Approximate values: calculated results with some random noise added.

For reference, the approximate DFT-r2SCAN unrelaxed work of adhesion for the a-HfSiO₄–largely disordered BeW interface, with 2 O/nm² at the interface (remark: a learned potential made the glass) is about 1.92 J m-2.
The partition energy E_part (in AlN − in GaN) that approximate DFT-HSE06 assigns to Se in place of N at the interface of AlN on GaN(0001) (2.85×10¹⁴ per cm²) is about 0.7 eV.
Modelling diffusion of the Nb_W-V_W complex in W (wolfram) (Im-3m, No. 229, bcc) with approximate DFT-r2SCAN, one finds that the diffusional activation energy is about 5.7 eV.
System: the a-ZrO₂–crystalline Ir interface (remark: a learned potential made the glass); functional: approximate DFT-r2SCAN; unrelaxed work of adhesion: 1.57 J m-2.
[approximate DFT-r2SCAN] The E_seg (relative to bulk In₀.₅Al₀.₅As) for B in place of Al, Ga or In at the interface of In0.5Al0.5As on In0.5Ga0.5As(001) (0.72×10¹⁴ per cm²) is about -0.08 eV.
Approximate r2SCAN+rVV10 predicts the work per unit area to separate the interface into two free surfaces for SiC(110) (F-43m)/Ba₄As₂O(001) (I4/mmm) to be about 1.33 J m-2.
For a system consisting of Mg-doped Au at 900 K, the approximate DFT-r2SCAN Gibbs free energy of grain boundary segregation is about -0.26 eV.
With the approximate DFT-r2SCAN functional, the ΔE_seg (bulk Si → interface) for thallium occupying Ge or Si lattice sites at the interface of Si₀.₇₅Ge₀.₂₅ on (001)-oriented silicon (1.69 x 10^14 cm^-2) (remark: the alloy is an ordered stand-in) works out to -0.1 eV.
The migration energy along [0 0 1] for Sᵢ migration in Si₂N₂O (disilicon dinitride oxide) (Cmc2₁, No. 36, orthorhombic, net charge 0), according to approximate DFT-r2SCAN, is about 0.74 eV.
